Predictions of a model fitted to DFT for possibly hypothetical materials (not simulated directly).

[ML-r2SCAN+U+rVV10] trigonal K4Rb8U4Br21Cl3 (P-31m, no. 162): effective mass (holes) = 28.9 m_e
[ML-HSE06 hybrid DFT] monoclinic InGa3Te4(10-1) surface (Pm, no. 6), from the bulk band edges: VBM depth below vacuum = 5.12 eV
[ML-r2SCAN meta-GGA] KBa3Y5SiO12Te (P2), (011) surface: surface energy σ = 0.86 J/m²
[ML-r2SCAN with hybrid band edges] GaN channel with an a-Ga0.8Ti0.2O1.16N0.29 dielectric (remark: a learned potential made the glass; this method failed a lab check): conduction band offset of Ga0.8Ti0.2O1.16N0.29 with respect to GaN = 0.68 eV